Estimates for ideal, clean interfaces

[estimated r2SCAN+rVV10] tetragonal Nb₃B₂(100) with a cubic Cu(110) overlayer: interfacial work of separation = 3.75 J/m2
[estimated r2SCAN+rVV10] Fm-3m HfN(100) on P63/mmc Ti3Al(10-10): interfacial work of separation = 3.11 J/m2
[estimated r2SCAN+rVV10] rhombohedral ZrCl₂(0001) with a hexagonal Zr₅Ge₃(0001) overlayer (remark: this method failed a lab check: work of separation): interfacial work of separation = 0.58 J/m2
[estimated r2SCAN+rVV10] tetragonal SnO₂(110) with a hexagonal Mg(101̄0) overlayer (remark: this method failed a lab check: work of separation): interfacial work of separation = 2.27 J/m2
[estimated r2SCAN+rVV10] cubic YbIn(110) with a cubic HoRh(111) overlayer: interfacial work of separation = 2.58 J/m2
[estimated r2SCAN+rVV10] Fm-3m K2SnCl6(110) on Pm-3m CsCl(110): interfacial work of separation = 0.15 J/m2
[estimated r2SCAN+rVV10] tetragonal ZnGa₂Te₄(001) with a cubic InTe(100) overlayer (remark: this method failed a lab check: work of separation): interfacial work of separation = 0.68 J/m2
[estimated r2SCAN+rVV10] tetragonal SrMoO₄(001) with a hexagonal ZrTe(101̄0) overlayer (remark: this method failed a lab check: work of separation): interfacial work of separation = 0.43 J/m2
[estimated r2SCAN+rVV10] cubic TaIr₃(111) with a hexagonal Hf(0001) overlayer: interfacial work of separation = 5.45 J/m2
[estimated r2SCAN+rVV10] P63/mmc Os(10-10) on Cmcm CaAg(001): interfacial work of separation = 2.85 J/m2
[estimated r2SCAN+rVV10] hexagonal LiPd(101̄0) with a hexagonal La(0001) overlayer: interfacial work of separation = 3.08 J/m2
[estimated r2SCAN+rVV10] Rh(001) on SiC(110) (zinc blende structure) (remark: this method failed its lab check): interfacial work of separation = 4.21 J/m2
[estimated r2SCAN+rVV10] orthorhombic FeAs₂(010) with a hexagonal CoSn(202̄1) overlayer (remark: this method failed a lab check: work of separation): interfacial work of separation = 1.9 J/m2
[estimated r2SCAN+rVV10] orthorhombic YScO₃(100) with an orthorhombic ScSi(111) overlayer (remark: this method failed a lab check: work of separation): interfacial work of separation = 1.53 J/m2
[estimated r2SCAN+rVV10] tetragonal AlInP₂(112) [zincblende (110)] with an orthorhombic YSi(001) overlayer (remark: this method failed a lab check: work of separation): interfacial work of separation = 1.25 J/m2
[estimated r2SCAN+rVV10] tetragonal La₂O₂Te(103) with a tetragonal Mo₂N(101) overlayer (remark: this method failed a lab check: work of separation): interfacial work of separation = 1.95 J/m2
[estimated r2SCAN+rVV10] orthorhombic Si₂N₂O(110) with a hexagonal SrPd₅(112̄1) overlayer (remark: this method failed a lab check: work of separation): interfacial work of separation = 2.3 J/m2
[estimated r2SCAN+rVV10] tetragonal NbIr(100) with an orthorhombic Cu₃Al(100) overlayer: interfacial work of separation = 4.18 J/m2
[estimated r2SCAN+rVV10] orthorhombic OsP₂(001) with a trigonal Pr₂O₂S(011̄1) overlayer: interfacial work of separation = 1.24 J/m2
[estimated r2SCAN+rVV10] cubic BaO(100) with an orthorhombic Cr₃C₂(001) overlayer (remark: this method failed a lab check: work of separation): interfacial work of separation = 1.2 J/m2
[estimated r2SCAN+rVV10] cubic ThRh₃(111) with a tetragonal Mo₂N(101) overlayer: interfacial work of separation = 4.23 J/m2
[estimated r2SCAN+rVV10] P4/mmm SrNb4O6(001) on I41/amd ZrSiO4(110) (remark: this method failed a lab check: work of separation): interfacial work of separation = 1.2 J/m2
[estimated r2SCAN+rVV10] cubic ThRh₃(100) with a cubic Co(110) overlayer: interfacial work of separation = 4.29 J/m2
[estimated r2SCAN+rVV10] hexagonal Mg(101̄1) with a cubic FeCo(110) overlayer: interfacial work of separation = 2.76 J/m2
[estimated r2SCAN+rVV10] tetragonal Co₂B(110) with a hexagonal TaB₂(101̄2) overlayer: interfacial work of separation = 4.1 J/m2
[estimated r2SCAN+rVV10] orthorhombic GdScO₃(110) with a rhombohedral ZnPtF₆(011̄2) overlayer: interfacial work of separation = 1.5 J/m2
[estimated r2SCAN+rVV10] hexagonal Ru(0001) with a cubic Cu₃Au(111) overlayer: interfacial work of separation = 4.14 J/m2
[estimated r2SCAN+rVV10] cubic ZnRh₂O₄(100) with a tetragonal Pt₂Si(100) overlayer (remark: this method failed a lab check: work of separation): interfacial work of separation = 2.15 J/m2
[estimated r2SCAN+rVV10] cubic ZnSe₂(110) with a cubic PbSe(100) overlayer: interfacial work of separation = 0.44 J/m2
[estimated r2SCAN+rVV10] hexagonal WB₂(0001) with a trigonal Ni₂In₃(0001) overlayer: interfacial work of separation = 3.19 J/m2
[estimated r2SCAN+rVV10] Pnnm Zr2Se(010) on F-43m NiMnSb(111): interfacial work of separation = 2.75 J/m2
[estimated r2SCAN+rVV10] F-43m CdTe(111)B on Fm-3m K2Se(111): interfacial work of separation = 0.56 J/m2